Estimates from a network trained on simulations (not calculations):

We ran ML-r²SCAN on MgZr6Co2Pd3 (space group P4/mmm, tetragonal) and found that its imaginary dielectric function ε_2(633 nm) is 18.
We ran ML-r²SCAN+rVV10 on Ba2HgBi2 (space group Cmc2_1, orthorhombic) and found that its ε_2 at 1.25 eV excluding the intraband (Drude) term is 8.
When Ra2BiIrO6 (space group P-1, triclinic) is calculated with ML-r²SCAN shifted to the HSE06 gap, the predicted onset–gap separation (E_onset − E_gap) is 0.08 eV.
When Sr3Sn6Pt2Au (space group P-3m1, trigonal) is calculated with ML-r²SCAN, the second-order elastic constant C33 is 86 GPa.